{"formula": "AgHg2AlTe4", "sg": "I-42m, tetragonal", "case": "lanthanum-for-mercury substitution", "xc": "ML-r²SCAN+rVV10 with HSE06 band edges", "remark": "further charges may be stable", "trap level Et − Ev (0/+1) [eV]": 0.95}
{"formula": "In3AlP4", "sg": "I-42m", "case": "Mg on Al's site, in the growth that favours it most", "xc": "ML-r²SCAN+rVV10 with HSE06 band edges", "remark": "further charges may be stable", "formation energy ΔEf with the Fermi level at the center of the bandgap [eV]": 0.36}
{"formula": "Rb3UO4", "sg": "P3m1, trigonal", "xc": "ML-DFT-HSE06", "predicted energy gap [eV]": 3.30}
{"formula": "IrZn3Ga", "sg": "R-3m", "xc": "ML-DFT-r2SCAN", "bulk modulus K [GPa]": 125}